Machine-learning estimates:

[ML-HSE06 + SOC] In0.5Ga0.5P0.125Sb0.875/InAs on InAs(110) (remark: this method failed a lab check): CBO (InAs − In0.5Ga0.5P0.125Sb0.875) = -0.8 eV